Estimated by a model fitted to DFT

At the ML-estimated HSE06 level, a single Ca atom replacing Hf adjacent to Ca occupying one Hf site in monoclinic HfO2 (remark: shallow levels aren't counted) shows a 0/-1 ionization level above the VBM of 1.07 eV.